Machine-learning estimates, not calculations

According to surrogate r2SCAN, Cd migration by the interstitial mechanism in SiC [P63mc] (4H, charge +2) has a migration barrier of 1.49 eV.